Surrogate-model predictions for known or invented materials

## amorphous Sb62Ca27Y11 oxynitride with 47% N
ML-r2SCAN results
remark: a learned potential made the glass
static dielectric constant: 19.6